ML-r2SCAN predicts that monoclinic Mo₃Na₂CsO₆ [#12] has an electronic permittivity of 4.9.
ML-HSE06 gives LiBH7C14N3F14 [P21] an electronic permittivity of 2.2.
ML-HSE06 predicts that monoclinic Mn₂BaO₈ [#5] has an electronic permittivity of 3.9.
ML-HSE06 predicts that Na3WO3F3 [R3] has an electronic permittivity of 2.4.
ML-r2SCAN and r2SCAN+rVV10 predicts that monoclinic SrSiS₃ [#12] has an electronic permittivity of 4.6.
ML-HSE06 gives monoclinic AlCrP₂O₈ [#11] an electronic permittivity of 3.0.
ML-HSE06 predicts that triclinic Zn₃Si₃Ni₂Sn₄O₁₅ [#1] has an electronic permittivity of 3.9.
ML-r2SCAN gives PbUO4 [I4mm] an electronic permittivity of 5.4.
ML-HSE06 gives CaAg2P4O12 [P4/nbm] an electronic permittivity of 2.8.
ML-HSE06 gives monoclinic HgCr₂Sr₂O₆ [#4] an electronic permittivity of 4.4.
ML-HSE06 gives NaPr2(CN2)2F3 [C2/c] an electronic permittivity of 3.3.
ML-r2SCAN predicts that Na2BaSiO4 [P21/m] has an electronic permittivity of 2.8.
ML-r2SCAN and r2SCAN+rVV10 gives rhombohedral InBi₃Te₆ [#160] an electronic permittivity of 23.
ML-HSE06 predicts that orthorhombic UPt₃Cs₂Se₆ [#69] has an electronic permittivity of 6.1.
ML-r2SCAN and r2SCAN+rVV10 gives monoclinic CdZn₆Be₂Se₃S₆ [#9] an electronic permittivity of 5.7.
ML-HSE06 predicts that triclinic cadmium pyroniobate (Cd₂Nb₂O₇) [#2] has an electronic permittivity of 4.1.